{"formula": "monoclinic CeAm2N3", "sg": "C2/m, No. 12", "xc": "ML-r²SCAN", "N(E_F) [per eV per atom]": 0.9}
{"formula": "GaAl3Sb3As", "sg": "Pmn21", "xc": "ML-r²SCAN+rVV10", "predicted lowest direct bandgap [eV]": 1.1}
{"formula": "orthorhombic NaLa(CO3)2", "sg": "Pmc2_1, No. 26", "xc": "ML-HSE06", "predicted lowest direct bandgap [eV]": 6.6}
{"formula": "Ag2ScPaO6", "sg": "P1", "xc": "ML-r²SCAN+U shifted to the HSE06 gap", "α_direct at λ = 589 nm [per μm]": 19}